These calculated values have been blurred a little, so none is exact

O on N's site next to Y on Al's site in wurtzite AlN (space group P63mc) was studied in approximate HSE06, where its (−1/+1) transition level above the valence band equals 5.03 eV.